README: all listed values are machine-learned estimates of what the stated method would give and should not be cited as calculations or measurements. Some random noise has been added.

The estimated r2SCAN data give the interfacial segregation energy for substitutional antimony on the Si site at the boundary between SiGe (001) and a film of LaSi (remark: an idealized interface) as -1.3 eV.
Method: estimated r2SCAN; property: segregation energy (best interface site versus semiconductor bulk, negative values favour pile-up); structure: germanium on the Si sublattice sitting between the BaGe₆ (relaxed from COD 4341768) film and the Si (110) surface (remark: an idealized interface); value: 0.2 eV.
The segregation energy obtained with estimated r2SCAN for the indium-on-Si substitution at the plane of contact between Yb and SiGe (001) (remark: an idealized interface) is about -1.36 eV.
Estimated r2SCAN predicts the segregation energy (negative when the best interface site is more stable than a site inside the semiconductor) for a single selenium atom replacing Si at the interface of BaSi₆ on Si (001) (remark: an idealized interface) to be about -3.1 eV.
Entry for the zinc interstitial at the boundary between Ge (111) and a film of PdSi (MnP type) (remark: an idealized interface): estimated r2SCAN minimum segregation energy (interface minus semiconductor interior, at the most favourable site) = about -2.5 eV.
Our estimated r2SCAN estimate of the segregation energy (dopant energy at the best interface site minus that inside the semiconductor) for the Sb (arsenic type)/Ge (110) heterointerface hosting the Cl_i defect (remark: an idealized interface) is -3.7 eV.
Based on estimated r2SCAN, the segregation energy (negative when the best interface site is more stable than a site inside the semiconductor) for the Gd₅Si₃ (relaxed from COD 1533596)/Si (111) heterointerface hosting an extra fluorine atom between lattice sites (remark: an idealized interface) is estimated at -3.83 eV.
When substitutional germanium on the Si site at the ScGe/Si (110) interface (remark: an idealized interface) is treated with estimated r2SCAN, the segregation energy (minimum dopant energy over interface sites minus its energy within the semiconductor) is about 0.0 eV.
